Machine-learning estimates, not calculations

Ga2O3 (C2/m), Ag hopping between interstitial positions, β-phase, charge state +2 by estimated DFT-r2SCAN -> migration barrier 0.29 eV
zinc-blende ZnS, Al–La complex (Al(Zn)–La(Zn)) by ML-DFT-HSE06 -> binding energy of the complex for Fermi energy at mid-gap (energy cost of separating the pair) -0.28 eV
C (Fd-3m), Pd–Sb complex (Pd(C)–Sb(C)) by estimated DFT-HSE06 -> binding energy of the complex for (Pd(C)–Sb(C))[+] from Pd(C)[0] + Sb(C)[+] (energy cost of separating the pair) 0.36 eV
HfSiO4 (I41/amd), Re–Si complex (Re(Hf)–Si(Hf)) by ML-estimated DFT-HSE06 -> binding energy of the complex for neutral defects (energy cost of separating the pair) 0.21 eV
zinc-blende InP (F-43m), Li–Li complex (Li(In)–Li(In)) by ML-predicted DFT-HSE06 -> binding energy of the complex for Fermi energy at mid-gap (energy cost of separating the pair) -0.36 eV
Al2O3 (R-3c), Lu hopping between interstitial positions, corundum, charge state +3 by surrogate DFT-HSE06 -> migration barrier 4.02 eV
ZrO2 (P42/nmc), diffusion of the S(O)-Vac(O) complex, tetragonal, charge state 0 by estimated DFT-HSE06 -> migration barrier 2.7 eV
wurtzite AlN, Y–Zn complex (Y(Al)–Zn(Al)) by ML-DFT-HSE06 -> binding energy of the complex for Fermi energy at the valence band edge (energy cost of separating the pair) 0.11 eV
wurtzite GaN, F–K complex (F(N)–K(i)) by ML-predicted DFT-HSE06 (remark: shallow levels aren't counted) -> (3+/+) charge transition level above the VBM 1.99 eV
h-BN, P–Si complex (P(N)–Si(B)) by ML-DFT-HSE06 (remark: shallow levels aren't counted) -> (0/−) charge transition level above the VBM 3.48 eV
Si (Fd-3m), diffusion of the W(Si)-Vac(Si) complex, diamond-cubic, charge state 0 by estimated DFT-r2SCAN -> migration barrier 2.32 eV
zinc-blende GaAs (F-43m), Ta on Ga's site next to interstitial H by estimated DFT-HSE06 (remark: shallow levels aren't counted) -> (3+/+) charge transition level above the VBM 0.02 eV
4H-SiC, Ba–Be complex (Ba(C)–Be(Si)) by ML-predicted DFT-HSE06 -> binding energy of the complex for (Ba(C)–Be(Si))[0] from Ba(C)[+] + Be(Si)[−] (energy cost of separating the pair) 3.97 eV
alpha-quartz SiO2 (P3221), interstitial Cu next to interstitial K by surrogate DFT-HSE06 (remark: shallow levels aren't counted) -> (3+/2+) charge transition level below the CBM 6.84 eV
zircon (ZrSiO4), Zr–Zr complex (Zr(Si)–Zr(i)) by estimated DFT-HSE06 (remark: shallow levels aren't counted) -> (0/−) charge transition level above the VBM 5.82 eV
monoclinic HfO2 (P21/c), C on O's site next to Na on Hf's site by ML-predicted DFT-HSE06 -> binding energy of the complex for Fermi energy at mid-gap (energy cost of separating the pair) 3.78 eV
A-La2O3, C–Ca complex (C(O)–Ca(La)) by ML-estimated DFT-HSE06 -> binding energy of the complex for (C(O)–Ca(La))[+] from C(O)[2+] + Ca(La)[−] (energy cost of separating the pair) 0.81 eV
bixbyite In2O3 (Ia-3), As on O's site next to interstitial Cl by ML-estimated DFT-HSE06 -> binding energy of the complex for (As(O)–Cl(i))[0] from As(O)[−] + Cl(i)[+] (energy cost of separating the pair) 0.77 eV
Y3Al5O12 (Ia-3d), In hopping between interstitial positions, garnet, charge state +1 by estimated DFT-r2SCAN -> migration barrier 0.82 eV
HfZrO4 (Pc), Be–Fe complex (Be(Hf)–Fe(i)), an ordered alloy by ML-predicted DFT-HSE06 -> binding energy of the complex for neutral defects (energy cost of separating the pair) 5.87 eV
tetragonal SrTiO3 (I4/mcm), Si on O's site next to interstitial Co by ML-estimated DFT-HSE06 -> binding energy of the complex for (Si(O)–Co(i))[2−] from Si(O)[2−] + Co(i)[0] (energy cost of separating the pair) 0.5 eV
alpha-quartz GeO2, Se–H complex (Se(O)–H(i)) by surrogate DFT-HSE06 (remark: shallow levels aren't counted) -> (3+/2+) charge transition level above the VBM 0.43 eV
C-type Y2O3, Hf–S complex (Hf(Y)–S(O)) by ML-DFT-HSE06 -> binding energy of the complex for (Hf(Y)–S(O))[0] from Hf(Y)[0] + S(O)[0] (energy cost of separating the pair) 0.56 eV
AlAs (F-43m), Zn hopping between interstitial positions, zinc-blende, charge state 0 by ML-DFT-HSE06 -> migration barrier 0.88 eV
2H-WS2, Mo–Mn complex (Mo(W)–Mn(i)) by surrogate DFT-HSE06 -> binding energy of the complex for (Mo(W)–Mn(i))[0] from Mo(W)[0] + Mn(i)[0] (energy cost of separating the pair) 0.03 eV
CuAu-I ordered InGaAs2 (P-4m2), Mg on Ga's site next to S on As's site, an ordered alloy by surrogate DFT-HSE06 -> binding energy of the complex for neutral defects (energy cost of separating the pair) 1.36 eV
MgO (Fm-3m), Mn–Na complex (Mn(i)–Na(i)) by ML-estimated DFT-HSE06 (remark: shallow levels aren't counted) -> (4+/3+) charge transition level above the VBM 1.34 eV
anatase TiO2 (I41/amd), F on O's site next to S on O's site by ML-DFT-HSE06 -> binding energy of the complex for (F(O)–S(O))[3+] from F(O)[+] + S(O)[2+] (energy cost of separating the pair) 0 eV
InGaZnO4 (P2/m), Hf–Si complex (Hf(In)–Si(Ga)), an ordered alloy by surrogate DFT-HSE06 -> binding energy of the complex for neutral defects (energy cost of separating the pair) -0.13 eV
ZnTe (F-43m), Be hopping between interstitial positions, zinc-blende, charge state +2 by ML-DFT-r2SCAN -> migration barrier 0.57 eV
wurtzite BeO (P63mc), B on Be's site next to interstitial K by ML-DFT-HSE06 -> binding energy of the complex for (B(Be)–K(i))[3−] from B(Be)[4−] + K(i)[+] (energy cost of separating the pair) 4.05 eV
YOF (R-3m), W hopping between interstitial positions, rhombohedral, charge state +2 by ML-DFT-HSE06 -> migration barrier 1.8 eV